## C5 Ga3 Hf2 Np10 (R-3m, rhombohedral)
ML-r2SCAN meta-GGA results
intrinsic resistivity at 300 K: 149 μΩ·cm

## Cu1 Pd1 Re1 (R-3, rhombohedral)
ML-r2SCAN meta-GGA results
intrinsic resistivity at 300 K: 19 μΩ·cm

## In1 Ni9 Sb2 (Cmcm, orthorhombic)
ML-PBEsol+SOC results
intrinsic resistivity at 300 K: 24 μΩ·cm

## Zr2TiN (P63/mmc)
ML-r2SCAN meta-GGA results
intrinsic resistivity at 300 K: 61 μΩ·cm

## Ca2 Ni1 Pd3 Zn14 (I4/m, tetragonal)
ML-r2SCAN meta-GGA results
intrinsic resistivity at 300 K: 22 μΩ·cm

## As5 S1 Sc6 (C2/m, monoclinic)
ML-r2SCAN meta-GGA results
intrinsic resistivity at 300 K: 17 μΩ·cm

## AgCdGe2 (P4/mmm)
ML-r2SCAN meta-GGA results
intrinsic resistivity at 300 K: 16 μΩ·cm

## C1 Sn1 Ti3 (Pm-3m, cubic)
ML-r2SCAN meta-GGA results
intrinsic resistivity at 300 K: 70 μΩ·cm